Surrogate-model predictions

compound; method; remark; interface separation energy [J/m2]
cubic V3Sb(110)/tetragonal CdSnAs2(110); estimated r2SCAN+rVV10; this method failed a lab check: work of separation; 3.4